Neither calculated nor measured, every value below is a machine-learned model's estimate of what the named method would find. Some random noise has been added.

The table lists the ML-HSE06 binding energy for neutral pair from neutral constituents (energy cost of separating the pair) for Cl on As's site next to interstitial vanadium in zinc-blende AlAs (F-43m) as about 0.5 eV.
In the ML-HSE06 description of a native O interstitial paired with La-site Cd in A-La2O3, the binding energy Eb for neutral defects (positive means attraction) is 0.2 eV.
According to ML-HSE06, the binding energy (energy released when two neutral defects form a neutral pair) for substitutional gold on the W site and barium occupying one W site in adjacent positions in the 1L-WSe2 lattice equals 1.1 eV.
Note on the Ta_i-Zr_i associate in tetragonal SnO: binding energy (positive if they attract) (between neutral defects) with ML-HSE06 is 0.7 eV.
Note that the ML-HSE06 binding energy (positive if they attract) (between neutral defects) for N on O's site next to P on O's site in cubic Sc2O3 (Ia-3) is 1.1 eV.
ML-HSE06 | carbon substituting for Mo as a nearest neighbour of the Al_Te substitutional defect in 1L-MoTe2 | neutral complex binding energy | 2.2 eV
